Machine-learning estimates, not calculations

Within surrogate r²SCAN+rVV10, NbIr3 (110) [Pm-3m]/TaSi2 (10-10) [P6422] is found to have an ideal work of separation of 5.77 J/m2. Within surrogate r²SCAN+rVV10, Ni2Si (001) [Pnma]/VFeSb (110) [F-43m] (remark: this method failed a lab check: work of separation) is found to have an ideal work of separation of 3.15 J/m2. Within surrogate r²SCAN+rVV10, Nb2Se (100) [C2/m]/Dy2O2Te (101) [I4/mmm] (remark: this method failed a lab check: work of separation) is found to have an ideal work of separation of 1.23 J/m2. Within surrogate r²SCAN+rVV10, TiAlN2 (001) [P4/mmm] [rock salt (100)]/Al (111) [Fm-3m] is found to have an ideal work of separation of 1.79 J/m2. Co(0001) on Mo2C(110) (ζ-Fe2N structure) was studied in surrogate r²SCAN+rVV10 (remark: this method has passed no lab check, and failed one on pairs that react), where its ideal work of separation equals 3.9 J/m2. Within surrogate r²SCAN+rVV10, Fm-3m VH2(111) on P42/mnm TaO2(100) is found to have an ideal work of separation of 1.64 J/m2. NdGa2 (10-12) [P6/mmm]/CuAl (11-2) [C2/m] was studied in surrogate r²SCAN+rVV10, where its ideal work of separation equals 2.52 J/m2. Within surrogate r²SCAN+rVV10, TaB (111) [Cmcm]/RuO2 (101) [P42/mnm] is found to have an ideal work of separation of 4.16 J/m2. CsAu (110) [Pm-3m]/MgV2O6 (001) [C2/m] was studied in surrogate r²SCAN+rVV10, where its ideal work of separation equals 0.36 J/m2. Pt2Si (101) [I4/mmm]/BaSiO3 (001) [P212121] was studied in surrogate r²SCAN+rVV10 (remark: this method failed a lab check: work of separation), where its ideal work of separation equals 0.74 J/m2. Within surrogate r²SCAN+rVV10, SrMg2As2 (10-11) [P-3m1]/ThCl4 (101) [I41/amd] is found to have an ideal work of separation of 0.29 J/m2. Within surrogate r²SCAN+rVV10, Gd2Ti2O7 (100) [Fd-3m]/Ba2OTe (001) [P4/nmm] is found to have an ideal work of separation of 0.67 J/m2. Within surrogate r²SCAN+rVV10, Fm-3m Yb(111) on P-3m1 HfS2(0001) (remark: this method failed a lab check: work of separation) is found to have an ideal work of separation of 1.8 J/m2. Within surrogate r²SCAN+rVV10, Pbca HfO2(001) on P-31m CdAs2O6(10-10) is found to have an ideal work of separation of 2.82 J/m2. MoP2 (010) [Cmc21]/HfSe2 (0001) [P-3m1] was studied in surrogate r²SCAN+rVV10 (remark: this method failed a lab check: work of separation), where its ideal work of separation equals 0.28 J/m2. Within surrogate r²SCAN+rVV10, P-3m1 SnS2(0001) on I4/mmm K2UO4(001) is found to have an ideal work of separation of 0.34 J/m2.